ML estimates for materials that may not exist (not calculations).

According to ML-r2SCAN+rVV10, triclinic Ba2ZnUS6 (space group P1, No. 1) has a hole effective mass m_h* of 1.93 m_0.

According to ML-r2SCAN meta-GGA, Zn3AsSe2 (space group Cc) has a shear modulus of 21.3 GPa.

According to ML-r2SCAN meta-GGA, tetragonal ordered Ta0.5Nb2.5Sb (space group P-4m2, No. 115) has an estimated band gap of 0.00 eV.

According to ML-r2SCAN meta-GGA, monoclinic LaCu5Si (space group P2_1/c, No. 14) has a plasma frequency of 3.58 eV.

At the ML-r2SCAN meta-GGA level, a-Sc73W16B11 (remark: a learned potential made the glass) shows a formation energy of 0.10 eV atom⁻¹.

At the ML-r2SCAN meta-GGA level, an orthorhombic GaHf3N(211) slab (space group Pmn2_1, No. 31) shows a surface energy σ of 2.05 J/m².

At the ML-r2SCAN meta-GGA level, CaIr on amorphous Al2O3 with 4.5 O/nm² between them (remark: a learned potential made the glass; this method failed a lab check) shows a metal gate effective work function of 3.47 eV.

According to ML-r2SCAN+U, cubic Ca2CrSnO6 (space group Fm-3m, No. 225) has an enthalpy of formation of -2.53 eV atom⁻¹.

According to ML-r2SCAN+rVV10, melt-quenched amorphous TiO2-Al2O3-SiO2 (38.1 mol% SiO2 and 19 mol% Al2O3, balance TiO2) (remark: a learned potential made the glass) has a Young modulus of 97 GPa.

At the ML-r2SCAN meta-GGA level, the Te impurity in Ni at T = 450 K shows a segregation free energy at grain boundaries (ΔF_seg) of -0.94 eV.

At the ML-r2SCAN meta-GGA level, rhombohedral MgGa2HfO6 (space group R3, No. 146) shows an enthalpy of formation of -2.74 eV atom⁻¹.

According to ML-r2SCAN+rVV10, CdAl4As4S (space group Aea2) (at 300 K) has a lattice contribution to thermal conductivity in the isotopically pure limit of 14.2 W/(m·K).

According to ML-r2SCAN+D3, melt-quenched amorphous Te49Ge42Sb9 (remark: a learned potential made the glass) has an estimated band gap E_g excluding band-tail states of 0.95 eV.

At the ML-r2SCAN meta-GGA level, melt-quenched amorphous Hf0.87Te0.13O2 (remark: a learned potential made the glass) shows a static k value of 18.7.

According to ML-r2SCAN with HSE06 band edges, La3Sn7 on top of InGaP2(001) (remark: this method failed a lab check) has a Φ_Bn of 0.63 eV.

According to ML-r2SCAN+rVV10 with HSE06 band edges, Pmn21 Ag3PS4(100) on Ama2 Sr2SnS4(100), fit 2 has a valence band discontinuity ΔE_v (positive if higher in Ag3PS4) of 0.65 eV.